Estimates, from a fitted model

For each compound: ML-estimated E_g [eV]; ML-estimated Debye temperature Θ_D [K]
Rb0.9Cs0.1NaS (P4/nmm), 3.20 236
LaLiS$_{2}$, 3.08 315
Al$_{0.94}$In$_{0.06}$N (P6$_{3}$mc, no. 186), 5.31 866
PbMnSeO$_{6}$, 2.40 356
K$_{4}$Ti$_{2.95}$Sn$_{0.05}$Se$_{14}$, 1.43 178
Na2AgSbS3, 2.13 202
CsPbBr$_{2}$Cl, 2.48 128
Ce$_{3}$Ir$_{0.9}$Mn$_{0.1}$O$_{7}$, 1.23 364